Estimates, from a fitted model

compound | ML-estimated enthalpy of formation from the elements [eV/atom]
BeRu₂: -0.18
NaBrO₂F₂ (Cmcm): -1.11
Tl₂CuO₄: -0.79
NaZn (Cmcm): -0.01
RbYF₄: -3.99
Ba₂LuCu₃Si₇: -0.45
CsRuF₅: -2.34
K₂Ti₃Pb₃S₇O₂₇: -1.95